Surrogate-model predictions (not first-principles results).

When tetragonal Ba4Sb2O (001) with a cubic TmMg (100) overlayer is calculated with ML-r2SCAN+rVV10 with HSE06 band edges (remark: this method failed a lab check; 4f levels left out), the electron barrier height is -0.19 eV.
We ran ML-r2SCAN+rVV10 with HSE06 band edges on Pm-3m Ti3AlC(100) on Fm-3m LiF(100) (remark: this method failed a lab check) and found that its electron barrier height is 4.59 eV.
We ran ML-r2SCAN+rVV10 with HSE06 band edges on Ccce AuSn4(001) on P-4m2 CdZnTe2(112) [zincblende (110)] (remark: this method failed a lab check) and found that its electron barrier height is 0.91 eV.
When rhombohedral KDyS2 (0001) with a cubic Ag (111) overlayer is calculated with ML-r2SCAN+rVV10 with HSE06 band edges (remark: this method failed a lab check; 4f levels left out), the electron barrier height is 2.95 eV.
When P6/mmm SrPd5(10-10) on Pbam Bi2Al4O9(001) is calculated with ML-r2SCAN+rVV10 with HSE06 band edges (remark: this method failed a lab check), the electron barrier height is 1.27 eV.
We ran ML-r2SCAN+rVV10 with HSE06 band edges on tetragonal Cu2CdGeTe4 (001) with a hexagonal Ti2AlN (0001) overlayer (remark: this method failed a lab check) and found that its electron barrier height is 0.38 eV.
When tetragonal AgInS2 (101) with a hexagonal Ti5Si3 (10-11) overlayer, fit 4 is calculated with ML-r2SCAN+rVV10 with HSE06 band edges (remark: this method failed a lab check), the electron barrier height is 0.08 eV.
When tetragonal LaOCl (001) with a cubic Nb (100) overlayer is calculated with ML-r2SCAN+rVV10 with HSE06 band edges (remark: this method failed a lab check), the electron barrier height is 1.01 eV.
We ran ML-r2SCAN+rVV10 with HSE06 band edges on rhombohedral B6As (01-12) with a cubic NbN (100) overlayer (remark: this method failed a lab check) and found that its electron barrier height is 1.62 eV.
We ran ML-r2SCAN+rVV10 with HSE06 band edges on Fm-3m TiN(100) on P3121 AlAsO4(10-12), fit 2 (remark: this method failed a lab check) and found that its electron barrier height is 1.44 eV.
We ran ML-r2SCAN+rVV10 with HSE06 band edges on monoclinic HfO2 (10-1) with an orthorhombic CuSe2 (010) overlayer (remark: this method failed a lab check) and found that its electron barrier height is 3.43 eV.
When Pnma Ni2Si(001) on R-3m CuGaO2(01-12) is calculated with ML-r2SCAN+rVV10 with HSE06 band edges (remark: this method failed a lab check), the electron barrier height is 0.95 eV.